Neural-network predictions (not calculations).

Task: estimate the ML-r2SCAN with HSE06 band edges result for C on Bi's site in Hf3Ni4Bi4 (I-42m) (remark: further charges may be stable).
Answer: ε(0/-) − E_v 0.26 eV

Q: What does ML-r2SCAN with HSE06 band edges give for a Cd_Zn center in trirutile zinc tantalate (remark: further charges may be stable)?
A: The ε(0/-) − E_v is 4.16 eV.

Q: What does ML-hybrid DFT (HSE06) give for interstitial Na in Na2CuSbS4 (I-4) (remark: further charges may be stable)?
A: The ε(0/-) − E_v is 1.79 eV.

Task: estimate the ML-r2SCAN with HSE06 band edges result for a V_O center in LaN5O12 (R-3m, no. 166) (remark: further charges may be stable).
Answer: ε(0/-) − E_v 3.91 eV

Task: estimate the ML-r2SCAN with HSE06 band edges result for a vanadium atom occupying a Zr lattice site in Cs15Ca7NdZr7Te30 (P2/m, no. 10) (remark: further charges may be stable; 4f levels left out).
Answer: ε(0/-) − E_v 0.84 eV

Task: estimate the ML-DD-RSH-CAM result for a N_O center in Sr3(BO3)As (P63/mmc, no. 194) (remark: further charges may be stable).
Answer: ε(0/-) − E_v 1.21 eV

Q: What does ML-r2SCAN with HSE06 band edges give for a N_Se center in SrLa3SbSe4 (C2/c, no. 15) (remark: further charges may be stable)?
A: The ε(0/-) − E_v is 0.05 eV.

Task: estimate the ML-hybrid DFT (HSE06) result for a Li_Sr center in Sr3B2S6 (C2/c, no. 15) (remark: further charges may be stable).
Answer: ε(0/-) − E_v 0.53 eV

Q: What does ML-hybrid DFT (HSE06) give for N on O's site in NaZnPO4 (P21/c) (remark: further charges may be stable)?
A: The ε(0/-) − E_v is 2.93 eV.

Q: What does ML-r2SCAN with HSE06 band edges give for a F_O center in digold trioxide (Fdd2, no. 43) (remark: further charges may be stable)?
A: The ε(0/-) − E_v is 2.00 eV.

Task: estimate the ML-r2SCAN+rVV10 with HSE06 band edges result for In vacancy in NaBaInS3 (Cmcm) (remark: further charges may be stable).
Answer: ε(0/-) − E_v 1.17 eV

Q: What does ML-r2SCAN+rVV10 with HSE06 band edges give for a N_Se center in YMgAlSe4 (Imma, no. 74) (remark: further charges may be stable)?
A: The ε(0/-) − E_v is 0.30 eV.